# Predictions of a model fitted to DFT for known or invented materials

With ML-DFT-r2SCAN, we obtain for CaSrBaH4I2(112) surface (P4/nmm) a surface energy of 0.35 J m⁻².

With ML-DFT-PBEsol, we obtain for Ga2Y6O(311) surface (Fm-3m) a surface energy of 1.17 J m⁻².